Sr3V2O8(01-12) with a MgCl2(0001) overlayer, fit 2 by ML-r2SCAN+rVV10 with HSE06 band edges -> barrier height for holes going from MgCl2 to Sr3V2O8 -1.8 eV
Y2O3(110) with a Rb3AuO(110) overlayer by ML-r2SCAN+rVV10 with HSE06 band edges -> barrier height for holes going from Rb3AuO to Y2O3 1.6 eV
ScVO4(110) with a rhombohedral Al2O3(01-12) overlayer, fit 2 by ML-r2SCAN+rVV10 with HSE06 band edges -> barrier height for holes going from Al2O3 to ScVO4 0.4 eV
Si3O(112) (P-4m2) [diamond structure (110)] with a rhombohedral BaTiO3(11-20) overlayer by ML-r2SCAN+rVV10 with HSE06 band edges -> barrier height for holes going from BaTiO3 to Si3O -3.2 eV
ZnCN2(110) with a BiOI(001) overlayer by ML-r2SCAN+rVV10 with HSE06 band edges -> barrier height for holes going from BiOI to ZnCN2 0.1 eV
Fm-3m MgSe(100) on I41/a SrAu2O4(100), fit 2 by ML-r2SCAN+rVV10 with HSE06 band edges -> barrier height for holes going from MgSe to SrAu2O4 1.0 eV
Pca21 CoAsS(010) on P-4m2 InGaAs2(001) [zincblende (100)] by ML-r2SCAN+rVV10 with HSE06 band edges -> barrier height for holes going from CoAsS to InGaAs2 -0.8 eV
SrS2(001) with a Cu2O(111) overlayer by ML-r2SCAN+rVV10 with HSE06 band edges -> barrier height for holes going from Cu2O to SrS2 -0.1 eV
Si2N2O(010) with a DyCl3(010) overlayer by ML-r2SCAN+rVV10 with HSE06 band edges (remark: 4f levels left out) -> barrier height for holes going from DyCl3 to Si2N2O -1.5 eV
GdNbO4(110) with a SnSb2Te4(0001) overlayer by ML-r2SCAN+rVV10 with HSE06 band edges (remark: 4f levels left out) -> barrier height for holes going from SnSb2Te4 to GdNbO4 1.8 eV
I41/a HfGeO4(001) on Fd-3m C(110) by ML-r2SCAN+rVV10 with HSE06 band edges -> barrier height for holes going from HfGeO4 to C -2.6 eV
Si(110) with a CdBr2(0001) [4H polytype] overlayer, fit 3 by ML-r2SCAN+rVV10 with HSE06 band edges -> barrier height for holes going from CdBr2 to Si -2.6 eV
K2SiF6(111) with a Sr2NBr(10-11) overlayer by ML-r2SCAN+rVV10 with HSE06 band edges -> barrier height for holes going from Sr2NBr to K2SiF6 6.3 eV
MnTe(10-10) with a tetragonal BaTiO3(110) overlayer by ML-r2SCAN+rVV10 with HSE06 band edges -> barrier height for holes going from BaTiO3 to MnTe -2.8 eV
FeSe2(101) with a CaCl2(010) overlayer by ML-r2SCAN+rVV10 with HSE06 band edges -> barrier height for holes going from CaCl2 to FeSe2 -2.9 eV
monoclinic Y2WO6(001) with a Ca2AsI(10-11) overlayer by ML-r2SCAN+rVV10 with HSE06 band edges -> barrier height for holes going from Ca2AsI to Y2WO6 3.6 eV